Estimates for ideal, clean interfaces

{"compound": "cubic LaTe(100)/tetragonal PbTiO3(100) stack", "method": "ML-predicted r2SCAN+rVV10", "remark": "this method failed a lab check: work of separation", "work of separation (WoS) [J/m²]": 1.36}
{"compound": "Pm-3n W(110) on I4/m Nb5Se4(110)", "method": "ML-predicted r2SCAN+rVV10", "work of separation (WoS) [J/m²]": 2.77}
{"compound": "Pm-3m YPt3(100) on P4/mmm FePt(001)", "method": "ML-predicted r2SCAN+rVV10", "work of separation (WoS) [J/m²]": 4.73}
{"compound": "Aem2 Bi2TeO5(100) on Pm-3m KTaO3(100)", "method": "ML-predicted r2SCAN+rVV10", "work of separation (WoS) [J/m²]": 0.39}
{"compound": "Fm-3m Al(110) on P63/mcm Y5Si3(10-10)", "method": "ML-predicted r2SCAN+rVV10", "work of separation (WoS) [J/m²]": 2.18}
{"compound": "orthorhombic Ca3GeO(110)/orthorhombic Ca2SnO4(010) stack", "method": "ML-predicted r2SCAN+rVV10", "work of separation (WoS) [J/m²]": 1.96}
{"compound": "tetragonal TaO2(100)/orthorhombic PtSi(100) stack", "method": "ML-predicted r2SCAN+rVV10", "work of separation (WoS) [J/m²]": 1.48}
{"compound": "rock-salt MgO(100)/pyrite-type PtAs2(100) stack", "method": "ML-predicted r2SCAN+rVV10", "work of separation (WoS) [J/m²]": 0.52}
{"compound": "I4/mmm TaNi2(001) on P6/mmm YGa2(11-20)", "method": "ML-predicted r2SCAN+rVV10", "work of separation (WoS) [J/m²]": 3.49}
{"compound": "orthorhombic PdSi(101)/hexagonal Co(10-10) stack", "method": "ML-predicted r2SCAN+rVV10", "work of separation (WoS) [J/m²]": 3.43}
{"compound": "P63/mmc VP(10-10) on Fm-3m Pb(111)", "method": "ML-predicted r2SCAN+rVV10", "work of separation (WoS) [J/m²]": 1.17}
{"compound": "Im-3m Na(100) on Fd-3m SrPd2(100)", "method": "ML-predicted r2SCAN+rVV10", "work of separation (WoS) [J/m²]": 1.19}
{"compound": "Ni(001)/V-terminated A15-structured V3Si(001) interface", "method": "ML-predicted r2SCAN+rVV10", "remark": "this method has passed no lab check, and failed one on pairs that react", "interfacial cleavage energy [J/m²]": 5.02}
{"compound": "fcc Co(110)/monoclinic ZrTe3(10-1) stack", "method": "ML-predicted r2SCAN+rVV10", "work of separation (WoS) [J/m²]": 1.9}
{"compound": "α-Zn2SiO4(21-31)/zinc-blende AlSb(111)B stack", "method": "ML-predicted r2SCAN+rVV10", "work of separation (WoS) [J/m²]": 1.47}
{"compound": "fcc Au(110)/trigonal Ti2O(10-10) stack", "method": "ML-predicted r2SCAN+rVV10", "work of separation (WoS) [J/m²]": 4}
{"compound": "tetragonal YSi2(001)/rhombohedral La4Ti3O12(10-14) stack", "method": "ML-predicted r2SCAN+rVV10", "remark": "this method failed a lab check: work of separation", "work of separation (WoS) [J/m²]": 0.95}
{"compound": "Rh(111) on Si-ended V3Si(111) (A15 structure)", "method": "ML-predicted r2SCAN+rVV10", "remark": "this method has passed no lab check, and failed one on pairs that react", "interfacial cleavage energy [J/m²]": 5.05}
{"compound": "trigonal Ti2O(0001)/cubic YZn(111) stack", "method": "ML-predicted r2SCAN+rVV10", "work of separation (WoS) [J/m²]": 3.07}
{"compound": "antiperovskite Ti3AlN(111)/rhombohedral CaCO3(10-11) stack", "method": "ML-predicted r2SCAN+rVV10", "remark": "this method failed a lab check: work of separation", "work of separation (WoS) [J/m²]": 1.1}
{"compound": "FeB-type ZrGe(110)/cubic ScAs(100) stack", "method": "ML-predicted r2SCAN+rVV10", "work of separation (WoS) [J/m²]": 1.27}
{"compound": "P4/mmm CuAu(001) on I41md NbAs(001)", "method": "ML-predicted r2SCAN+rVV10", "work of separation (WoS) [J/m²]": 3.75}
{"compound": "I4/mcm Hf2Si(101) on P4/mmm NbRu(101)", "method": "ML-predicted r2SCAN+rVV10", "work of separation (WoS) [J/m²]": 4.28}
{"compound": "tetragonal TiAlN2(001) [rock salt (100)]/orthorhombic OsP2(010) stack", "method": "ML-predicted r2SCAN+rVV10", "remark": "this method failed a lab check: work of separation", "work of separation (WoS) [J/m²]": 2.44}
{"compound": "cubic RbI(100)/tetragonal AlGaAs2(100) [zincblende (110)] stack", "method": "ML-predicted r2SCAN+rVV10", "work of separation (WoS) [J/m²]": 0.25}
{"compound": "α-Ga(001)/rhombohedral Bi2Te2S(0001) stack", "method": "ML-predicted r2SCAN+rVV10", "remark": "this method failed a lab check: work of separation", "work of separation (WoS) [J/m²]": 0.51}
{"compound": "Fm-3m ScSe(100) on Cmc21 Cs2Se3(010)", "method": "ML-predicted r2SCAN+rVV10", "remark": "this method failed a lab check: work of separation", "work of separation (WoS) [J/m²]": 0.57}
{"compound": "I-42d CuInS2(110) on Cmcm Ca3VN3(001)", "method": "ML-predicted r2SCAN+rVV10", "work of separation (WoS) [J/m²]": 1.41}
{"compound": "CsCl-type HoHg(100)/α-Ga(111) stack", "method": "ML-predicted r2SCAN+rVV10", "work of separation (WoS) [J/m²]": 2.67}
{"compound": "cubic CoSi(100)/cubic AuZn(110) stack", "method": "ML-predicted r2SCAN+rVV10", "work of separation (WoS) [J/m²]": 2.41}
{"compound": "marcasite-type CuSe2(010)/cubic RbBr(100) stack", "method": "ML-predicted r2SCAN+rVV10", "remark": "this method failed a lab check: work of separation", "work of separation (WoS) [J/m²]": 0.25}
{"compound": "Pnma GdScO3(100) on P-4m2 AlGaAs2(100) [zincblende (110)]", "method": "ML-predicted r2SCAN+rVV10", "work of separation (WoS) [J/m²]": 1.95}